Note: every value here is a machine-learned estimate of the named method's result; none was calculated or measured. Some random noise has been added.

System: a nearest-neighbor W_i–Nb_Ge pair in germanium; functional: ML-predicted HSE; binding energy for neutral defects (energy cost of separating the pair): 1.5 eV.
In this work, the E_bind for neutral pair from neutral constituents (positive = bound) for a niobium–yttrium defect pair (Nb_Si–Y_Ge) in zincblende Si0.5Ge0.5 (compositionally ordered alloy) at the ML-predicted HSE level is about 3.69 eV.
The interstitial-to-cluster binding energy for a single Au interstitial added to a complex of one vacancy and two Be on adjoining lattice sites in diamond cubic Si (Fd-3m) (remark: all defects neutral), according to ML-predicted HSE, is 4.9 eV.
This section concerns a vanadium interstitial defect paired with a Ba substitutional on Si in zinc blende SiGe (compositionally ordered alloy), whose binding energy (> 0 is attractive) for neutral defects in ML-predicted HSE is about 1.8 eV.
The ML-predicted HSE pairing energy for neutral pair from neutral constituents (positive if bound) for In on Si's site next to interstitial C in zinc-blende SiGe (F-43m, an ordered alloy) is 0.8 eV.
